Calculated results with some random noise added

The N_{i}–F_{C} pair in 4H-SiC (space group #186) was studied in approximate DFT-HSE06 (remark: F_C–N_i can rearrange into a lower defect; N_i can rearrange into a lower defect), where its binding energy (positive if they attract) (Fermi level at the conduction band's bottom) equals 2.49 eV.